Approximate values from a learned model for materials that may not exist (not simulated directly).

When NbFeTe2 (2L) is calculated with ML-r²SCAN+rVV10 (remark: this method failed a lab check), the work of separation is 0.356 J/m².
We ran ML-r²SCAN+rVV10 on LaPSe4 (2L) (remark: this method failed a lab check) and found that its work of separation is 0.251 J/m².
When bilayer TiTeSe4 is calculated with ML-r²SCAN+rVV10 (remark: this method failed a lab check), the work of separation is 0.293 J/m².
We ran ML-r²SCAN+rVV10 on ZrNI (2L) (remark: this method failed a lab check) and found that its work of separation is 0.261 J/m².
When VCl2 (2L) is calculated with ML-r²SCAN+rVV10 (remark: this method failed a lab check), the work of separation is 0.203 J/m².
When HfSeS4 (2L) is calculated with ML-r²SCAN+rVV10 (remark: this method failed a lab check), the work of separation is 0.264 J/m².
We ran ML-r²SCAN+rVV10 on NbRhTe4 (2L) (remark: this method failed a lab check) and found that its work of separation is 0.367 J/m².
When bilayer LuBiSe3 is calculated with ML-r²SCAN+rVV10 (remark: this method failed a lab check), the work of separation is 0.282 J/m².
We ran ML-r²SCAN+rVV10 on bilayer TlSiS3 (remark: this method failed a lab check) and found that its work of separation is 0.265 J/m².
When bilayer MgSbS2F is calculated with ML-r²SCAN+rVV10 (remark: this method failed a lab check), the work of separation is 0.354 J/m².
We ran ML-r²SCAN+rVV10 on bilayer bismuth (remark: this method failed a lab check) and found that its work of separation is 0.374 J/m².
We ran ML-r²SCAN+rVV10 on 1T′-VTe2 bilayer (remark: this method failed a lab check) and found that its work of separation is 0.361 J/m².